Machine-learning estimates for real and hypothetical materials (not calculations):

With ML-r2SCAN+rVV10, we obtain for a-Ta–As–Se–S (12 at.% Ta, 46 at.% As, 25 at.% Se and 17 at.% S) (remark: a learned potential made the glass) a ρ of 4.89 g/cm^3.

With ML-r2SCAN+rVV10, we obtain for a-Hf–Sb–Te–S (15 at.% Hf, 53 at.% Sb, 18 at.% Te and 14 at.% S) (remark: a learned potential made the glass) a ρ of 6.49 g/cm^3.